Machine-learning estimates, not calculations

Calculations on interstitial selenium (Seᵢ) diffusion in bixbyite Sc₂O₃ (q=+4) with estimated r2SCAN meta-GGA yield a migration barrier of 2.17 eV.
Calculations on Lu migration by the interstitial mechanism in ZnTe in F-43m (zinc-blende, charge +1) with surrogate HSE06 hybrid DFT yield a migration barrier of 1.4 eV.